# A fitted model's guesses for materials that may not exist (not calculations)

compound & space group & method & elastic shear modulus [GPa] \\
\hline
Y6Zr2Ni4B7 & I4/mcm & ML-PBEsol & 54 \\